Estimates from a network trained on simulations for real and hypothetical materials (not simulated directly):

[ML-r2SCAN, from the Fermi surface] Lu-Y-Mn compound LuYMn4 in F-43m: mean plasma frequency = 1.99 eV
[ML-r2SCAN+rVV10] Mn2CrS6 in C2/m: plasma frequency = 1.75 eV